Learned estimates of DFT results (not simulated directly).

crystal; method; φBn [eV]
Zn(0001) deposited on MgTiO3(10−14) (ilmenite type); ML-r2SCAN+rVV10 with HSE06 band edges; 0.90
Rh(001) deposited on Ta2O5(100) (B-type pentoxide type); ML-r2SCAN+rVV10 with HSE06 band edges; 1.36
Rh(001) on Li2CO3(001) (zabuyelite structure); ML-r2SCAN+rVV10 with HSE06 band edges; 4.19
Cu3Au(111) deposited on BaWO4(001) (scheelite type); ML-r2SCAN+rVV10 with HSE06 band edges; 2.30
Pt3Sn(111) deposited on InTaO4(010) (wolframite type); ML-r2SCAN+rVV10 with HSE06 band edges; 2.29
Pt(111) on KCl(110) (rock salt structure); ML-r2SCAN+rVV10 with HSE06 band edges; 3.48
Ir(111) on Bi2O3(010) (bismite structure); ML-r2SCAN+rVV10 with HSE06 band edges; 1.52
Nb(110) deposited on SnO2(101) (rutile type); ML-r2SCAN+rVV10 with HSE06 band edges; -0.33
Ta(110) deposited on MgF2(110) (rutile type); ML-r2SCAN+rVV10 with HSE06 band edges; 2.64
Sb(0001) deposited on YAlO3(100) (orthorhombic perovskite type); ML-r2SCAN+rVV10 with HSE06 band edges; 3.80
In(101) deposited on CdF2(111) (fluorite type); ML-r2SCAN+rVV10 with HSE06 band edges; 0.13
Mo(110) on BaO-ended BaZrO3(001) (cubic perovskite structure); ML-r2SCAN+rVV10 with HSE06 band edges; 1.01
CuZn(110) deposited on Nb2O5(111) (B-type pentoxide type); ML-r2SCAN+rVV10 with HSE06 band edges; 0.49
Tl(0001) on LaOBr(001) (matlockite structure); ML-r2SCAN+rVV10 with HSE06 band edges; 1.00
TiAl(101) deposited on ScPO4(100) (zircon type); ML-r2SCAN+rVV10 with HSE06 band edges; 1.76
Pd(111) on ZnF2(100) (rutile structure); ML-r2SCAN+rVV10 with HSE06 band edges; 1.93
W(110) deposited on Bi2O3(−101) (bismite type); ML-r2SCAN+rVV10 with HSE06 band edges; 1.27
Tl(0001) deposited on YF3(010) (β-YF3 type); ML-r2SCAN+rVV10 with HSE06 band edges; 3.11
Ni(111) deposited on SnO2-ended BaSnO3(001) (cubic perovskite type); ML-r2SCAN+rVV10 with HSE06 band edges; 0.05
Rh(001) deposited on CaF2(110) (fluorite type); ML-r2SCAN+rVV10 with HSE06 band edges; 4.57
TiAl(101) deposited on SiO2(100) (rutile structure); ML-r2SCAN+rVV10 with HSE06 band edges; 2.68
Re(0001) deposited on NaCl(110) (rock salt type); ML-r2SCAN+rVV10 with HSE06 band edges; 2.49
Cu(111) on Ca-ended CaZrO3(010) (orthorhombic perovskite structure); ML-r2SCAN+rVV10 with HSE06 band edges; 2.15
In(101) deposited on NaCl(001) (rock salt type); ML-r2SCAN+rVV10 with HSE06 band edges; 2.71